Estimated by a model fitted to DFT

ML-predicted r2SCAN+rVV10 run on orthorhombic YSi(111) deposited on orthorhombic Pt2Ge3(100) finished: work per unit area to separate the interface into two free surfaces = 2.67 J/m^2
ML-predicted r2SCAN+rVV10 run on hexagonal Ta2GaC(0001) deposited on orthorhombic PbO(100) (remark: this method failed a lab check: work of separation) finished: work per unit area to separate the interface into two free surfaces = 1.18 J/m^2
ML-predicted r2SCAN+rVV10 run on Pm-3m TmIn3(110) on Fm-3m DyH2(111) finished: work per unit area to separate the interface into two free surfaces = 1.44 J/m^2
ML-predicted r2SCAN+rVV10 run on cubic V(111) deposited on cubic BaF2(111) (remark: this method failed a lab check: work of separation) finished: work per unit area to separate the interface into two free surfaces = 1.39 J/m^2
ML-predicted r2SCAN+rVV10 run on tetragonal PbTiO3(100) deposited on orthorhombic OsSb2(010) finished: work per unit area to separate the interface into two free surfaces = 0.57 J/m^2
ML-predicted r2SCAN+rVV10 run on tetragonal TiSb2(110) deposited on cubic GaP(110) (remark: this method failed a lab check: work of separation) finished: work per unit area to separate the interface into two free surfaces = 1.05 J/m^2
ML-predicted r2SCAN+rVV10 run on C2/m TaSb2(20-1) on R-3m Sb2Te3(0001) (remark: this method failed a lab check: work of separation) finished: work per unit area to separate the interface into two free surfaces = 0.37 J/m^2
ML-predicted r2SCAN+rVV10 run on cubic Nb(110) deposited on hexagonal TaB2(10-11) finished: work per unit area to separate the interface into two free surfaces = 4.17 J/m^2
ML-predicted r2SCAN+rVV10 run on orthorhombic IrGe(001) deposited on orthorhombic Pt2Ge3(001) finished: work per unit area to separate the interface into two free surfaces = 3.5 J/m^2
ML-predicted r2SCAN+rVV10 run on SiO2(001) (I-42d) deposited on cubic Y2Ti2O7(100) finished: work per unit area to separate the interface into two free surfaces = 2.05 J/m^2
ML-predicted r2SCAN+rVV10 run on R-3c Cr2O3(0001) on P42/nmc HfO2(001) finished: work per unit area to separate the interface into two free surfaces = 1.22 J/m^2
ML-predicted r2SCAN+rVV10 run on cubic LaMg(110) deposited on monoclinic La2Si2O7(011) (remark: this method failed a lab check: work of separation) finished: work per unit area to separate the interface into two free surfaces = 1.48 J/m^2
ML-predicted r2SCAN+rVV10 run on Cr(110)/BaO(110) (remark: this method failed a lab check: a work of adhesion's change between two substrates) finished: reversible work per unit area to separate the interface into two free surfaces = 1.56 J/m^2
ML-predicted r2SCAN+rVV10 run on cubic ZrRh3(100) deposited on rhombohedral RbLuSe2(10-11) (remark: this method failed a lab check: work of separation) finished: work per unit area to separate the interface into two free surfaces = 1.52 J/m^2
ML-predicted r2SCAN+rVV10 run on P-62m Pd2Ge(11-21) on Fd-3m LaPt2(111) finished: work per unit area to separate the interface into two free surfaces = 2.9 J/m^2
ML-predicted r2SCAN+rVV10 run on monoclinic MoTe2(001) deposited on monoclinic BaBiO3(111) (remark: this method failed a lab check: work of separation) finished: work per unit area to separate the interface into two free surfaces = 0.5 J/m^2